Estimates from a network trained on simulations for possibly hypothetical materials

At the ML-DFT (r2SCAN) level, Ba2Ge3O8 in P21/c shows a Young's modulus E of 62 GPa.
According to ML-DFT (r2SCAN), In3Ga8Ti3 in Immm has an average imaginary part of the interband relative permittivity (800–2500 nm) of 57.1.